Estimated by a model fitted to DFT

According to estimated HSE06 hybrid DFT, Ag on In's site next to Li on Zn's site in InGaZnO4 (P2/m) (an ordered alloy) has an Eb (EF at the VBM, positive = bound) of 0.19 eV.

At the estimated r2SCAN meta-GGA level, Ge hopping between interstitial positions in α-quartz SiO2 (charge state -2) shows a migration barrier of 0.93 eV.

According to ML-HSE06 hybrid DFT, Ba_Zr-N_O in monoclinic ZrO2 (remark: shallow levels aren't counted) has an E(-1/-3) - E_VBM of 2.87 eV.

According to ML-estimated HSE06 hybrid DFT, Sn on Hf's site next to interstitial H in monoclinic HfO2 (P21/c) has an Eb (Sn_Hf^-2 + H_i^-1 → (Sn_Hf-H_i)^-3, positive = bound) of -0.14 eV.

According to surrogate HSE06 hybrid DFT, Be on Zr's site next to a vacancy of Hf in HfZrO4 (Pc) (an ordered alloy) (remark: shallow levels aren't counted) has an E(-2/-3) - E_VBM of 2.03 eV.

According to ML-predicted HSE06 hybrid DFT, Ag on Si's site next to Ge on Si's site in diamond cubic Si (Fd-3m) has an Eb (Ag_Si^+1 + Ge_Si^0 → (Ag_Si-Ge_Si)^+1, positive = bound) of 0.14 eV.

According to surrogate HSE06 hybrid DFT, interstitial C next to interstitial O in cubic Y2O3 (Ia-3) has an Eb (C_i^+2 + O_i^-2 → (C_i-O_i)^0, positive = bound) of 2.26 eV.

At the surrogate HSE06 hybrid DFT level, P hopping between interstitial positions in θ-Al2O3 (charge state +1) shows a migration barrier of 0.55 eV.

At the ML-estimated r2SCAN meta-GGA level, Ta hopping between interstitial positions in zircon-type HfSiO4 (charge state +3) shows a migration barrier of 0.61 eV.

At the surrogate r2SCAN meta-GGA level, La hopping between interstitial positions in diamond-cubic C (charge state +1) shows a migration barrier of 3 eV.

According to ML-predicted HSE06 hybrid DFT, Cu_Zn-Na_i in ZnO (remark: shallow levels aren't counted) has a donor ionization energy (+1/0) of 0.67 eV.

At the ML-predicted HSE06 hybrid DFT level, Ga_S-La_W in 2H-WS2 (remark: shallow levels aren't counted) shows an E(-1/-2) - E_VBM of 1.45 eV.

According to estimated HSE06 hybrid DFT, Br on As's site next to In on Ga's site in zinc-blende GaAs (F-43m) has an Eb (Br_As^+2 + In_Ga^0 → (Br_As-In_Ga)^+2, positive = bound) of 0.09 eV.

At the surrogate HSE06 hybrid DFT level, Be_Ga-Cl_N in GaN shows an Eb (EF at midgap, positive = bound) of 1.99 eV.

At the ML-HSE06 hybrid DFT level, Cl_O-O_i in bromellite (BeO) shows an Eb (Cl_O^+1 + O_i^-2 → (Cl_O-O_i)^-1, positive = bound) of 2.69 eV.

At the estimated HSE06 hybrid DFT level, La_Ti-P_O in rutile (TiO2) (remark: shallow levels aren't counted) shows an E(+6/+4) - E_VBM of 1.41 eV.